Machine-learning estimates for materials that may not exist (not calculations):

GeRhIrPt [Pmmm] was studied in ML-r2SCAN meta-GGA, where its elastic constant C66 equals 149.3 GPa.
YIn3Si5Rh3N9O7 [Pbcm] was studied in ML-r2SCAN meta-GGA, where its elastic constant C66 equals 88.9 GPa.
K2S2O8 [P42/mcm] was studied in ML-r2SCAN meta-GGA, where its elastic constant C66 equals 11.6 GPa.
Pd2GdGe [Pnma] was studied in ML-r2SCAN meta-GGA, where its elastic constant C66 equals 44.8 GPa.
Within ML-r2SCAN meta-GGA, FeO2Cl [P1] is found to have an elastic constant C66 of 20.9 GPa.
Zn5Sb [Cmmm] was studied in ML-r2SCAN meta-GGA, where its elastic constant C66 equals 15.5 GPa.
Within ML-r2SCAN meta-GGA, Al6Ag6Ge2PbS18 [P21] is found to have an elastic constant C66 of 17.2 GPa.
RbC4Rh5 [P21/c] was studied in ML-r2SCAN meta-GGA, where its elastic constant C66 equals 57.1 GPa.
NiMn3 [I4/mmm] was studied in ML-r2SCAN meta-GGA, where its elastic constant C66 equals 102.6 GPa.
Ca5MgGa2 [I4/mcm] was studied in ML-r2SCAN meta-GGA, where its elastic constant C66 equals 20.2 GPa.
Mo5Cd2Na5F [Cmcm] was studied in ML-r2SCAN+rVV10, where its elastic constant C66 equals 18.8 GPa.
Nd4CPS2 [P2/m] was studied in ML-r2SCAN meta-GGA, where its elastic constant C66 equals 58.2 GPa.
PtIrCrV [Pmmm] was studied in ML-r2SCAN meta-GGA, where its elastic constant C66 equals 179.8 GPa.
Within ML-r2SCAN meta-GGA, Gd2Ni2In [Cmmm] is found to have an elastic constant C66 of 51.5 GPa.
Within ML-r2SCAN+rVV10, HfCs2I4Br2 [C2/m] is found to have an elastic constant C66 of 5.7 GPa.
Co2DyB2 [I4/mmm] was studied in ML-r2SCAN meta-GGA, where its elastic constant C66 equals 172.1 GPa.
In4ZnTl2Rb9At8 [P-1] was studied in ML-r2SCAN meta-GGA, where its elastic constant C66 equals 4.7 GPa.
Within ML-r2SCAN meta-GGA, Mg2CO4 [Pbam] is found to have an elastic constant C66 of 75.3 GPa.
CaLaIrSn [Pnma] was studied in ML-r2SCAN+rVV10, where its elastic constant C66 equals 28.1 GPa.
Within ML-r2SCAN meta-GGA, Ga4Sm3Co [P4/mmm] is found to have an elastic constant C66 of 60.8 GPa.
Al4Na4OI12 [Cm] was studied in ML-r2SCAN+U+rVV10, where its elastic constant C66 equals 2.8 GPa.
Sn2Ni5In5Zn8Al2 [Cm] was studied in ML-r2SCAN meta-GGA, where its elastic constant C66 equals 41.4 GPa.
Within ML-r2SCAN meta-GGA, NbTc9Ge4Mo [Fmmm] is found to have an elastic constant C66 of 112.1 GPa.
Ba2AuSr5 [I4/mcm] was studied in ML-r2SCAN meta-GGA, where its elastic constant C66 equals 8.1 GPa.
Fe3As2O8 [P21/c] was studied in ML-r2SCAN+U, where its elastic constant C66 equals 38.9 GPa.
Within ML-r2SCAN meta-GGA, La5Pd2Bi [I4/mcm] is found to have an elastic constant C66 of 15.8 GPa.
Within ML-r2SCAN meta-GGA, Au7BiZn7TiCa2 [P4/mmm] is found to have an elastic constant C66 of 24.4 GPa.
AgRh2Y2 [Cmmm] was studied in ML-r2SCAN meta-GGA, where its elastic constant C66 equals 36.4 GPa.
Within ML-r2SCAN+U, VTiO4 [P21/c] is found to have an elastic constant C66 of 195.7 GPa.
Within ML-r2SCAN+rVV10, Rb3AsP2S6 [P1] is found to have an elastic constant C66 of 6.2 GPa.
Within ML-r2SCAN meta-GGA, NpUAgO6 [P21/c] is found to have an elastic constant C66 of 30.2 GPa.
Within ML-r2SCAN+rVV10, CuCaSrSe3 [Cmcm] is found to have an elastic constant C66 of 23.1 GPa.